Formula; Symmetry; Method; Work function Φ [eV]
Ti8N5(100); No. 12; ML-r²SCAN; 3.80
ScLaN2(0001); No. 166; ML-r²SCAN; 2.02
Ta2NbIr(110); No. 40; ML-r²SCAN; 4.11
CaPtSi(100); No. 198; ML-r²SCAN; 3.57